Q: What does ML-r2SCAN meta-GGA give for magnesium nitride (P6_3/mmc, hexagonal) (temperature: 300)?
A: The r2SCAN-BTE orientationally averaged lattice thermal conductivity at 300 K in the isotopically pure limit is 12.1 W/mK.

Task: estimate the ML-r2SCAN+rVV10 result for K4Ba3SrO6 (P-43m, cubic) (at 300 K).
Answer: monoisotopic lattice thermal conductivity 2.29 W/mK

Task: estimate the ML-r2SCAN meta-GGA result for SrBa2F6 (P-31m, trigonal).
Answer: r2SCAN-BTE orientationally averaged lattice thermal conductivity at 300 K in the isotopically pure limit 2.51 W/mK

Q: What does ML-r2SCAN meta-GGA give for Bi14RuO24 (I-4, tetragonal) (at 300 K)?
A: The monoisotopic lattice thermal conductivity is 0.81 W/mK.

Q: What does ML-r2SCAN+U give for CaBaPtO4 (Imma, orthorhombic) (at 300 K)?
A: The monoisotopic lattice thermal conductivity is 5.7 W/mK.

Q: What does ML-r2SCAN+rVV10 give for Ca6AmCuBr4Cl12 (P1, triclinic) (at 300 K)?
A: The monoisotopic lattice thermal conductivity is 0.58 W/mK.

Q: What does ML-r2SCAN meta-GGA give for Lu5RuSbO12 (C2, monoclinic) (temperature: 300)?
A: The r2SCAN-BTE orientationally averaged lattice thermal conductivity at 300 K in the isotopically pure limit is 6.2 W/mK.

Q: What does ML-r2SCAN meta-GGA give for Al3In9Ga3HO23 (Cm, monoclinic) (at 300 K)?
A: The monoisotopic lattice thermal conductivity is 7.1 W/mK.